Estimates, from a fitted model

The tabulated ML-estimated Young's modulus of Pt44Rb8 is 187 gigapascals.
Sn0.5In0.5Te datasheet
ML-estimated fundamental gap (typ.): 0.66 eV
One useful number: Ni4Gd3 has an ML-estimated heat of formation of -0.42 eV per atom.
OK so Al3ZnC has an ML-estimated Debye temperature of 542 K.